Estimated by a model fitted to DFT

surrogate r²SCAN+rVV10 predicts that the P213 CoSi(110)/Pnma YF3(010) interface (remark: this method failed a lab check: work of separation) has a work of separation of 0.34 J/m².
surrogate r²SCAN+rVV10 predicts that the Fm-3m Pd(110)/R-3m Cs2O(10-14) interface (remark: this method failed a lab check: work of separation) has a work of separation of 1.42 J/m².
surrogate r²SCAN+rVV10 gives the Pmmn Cu3Al(100)/Fm-3m PtIn2(111) interface a work of separation of 1.95 J/m².
surrogate r²SCAN+rVV10 predicts that the P63/mcm Sc5Si3(10-10)/R-3 CaSnO3(01-12) interface (remark: this method failed a lab check: work of separation) has a work of separation of 3.04 J/m².